| Crystal | Space group | Theory | Energy of formation [eV/atom] |
|---|---|---|---|
| Ag₅Zn₃AlLa₃ | No. 166 | ML-DFT-r2SCAN | -0.28 |
| VRhMnSe₄ | No. 1 | ML-r2SCAN+rVV10 | -0.76 |
| C₁₄H₁₂NpN₄O₂S₂ | No. 2 | ML-r2SCAN+rVV10 | -0.22 |
| LiCdZn7GaSe8S2 | P2/m | ML-r2SCAN+rVV10 | -0.86 |
| Cd₂SrCl₆ | No. 162 | ML-DFT-r2SCAN | -1.89 |
| CaAgP | P21/m | ML-DFT-r2SCAN | -0.84 |
| Y2Ni2Ga | P4/mbm | ML-DFT-r2SCAN | -0.51 |
| Bi₂Na₄S | No. 139 | ML-r2SCAN+rVV10 | -0.67 |
| Cs3B4C32 | P4/mbm | ML-DFT-r2SCAN | -0.03 |
| Ga₂Cu₂AgY | No. 164 | ML-DFT-r2SCAN | -0.34 |
| V₃MgN₄ | No. 99 | ML-DFT-r2SCAN | -1.21 |
| RuCu₈Ga₂₈AlSc₈ | No. 139 | ML-DFT-r2SCAN | -0.41 |